Approximate values from a learned model:

We ran ML-HSE06 + spin-orbit coupling on the interface of In0.3125Ga0.6875As0.4375P0.125Sb0.4375 with InAs on a (001) InAs substrate (remark: this method failed a lab check) and found that its conduction-band offset (InAs minus In0.3125Ga0.6875As0.4375P0.125Sb0.4375) is -0.39 eV.

When the interface of Al0.4375Ga0.5625As0.625P0.375 with In0.25Ga0.75As on a (001) InP substrate is calculated with ML-HSE06 + spin-orbit coupling (remark: this method failed a lab check), the conduction-band offset (In0.25Ga0.75As minus Al0.4375Ga0.5625As0.625P0.375) is -0.53 eV.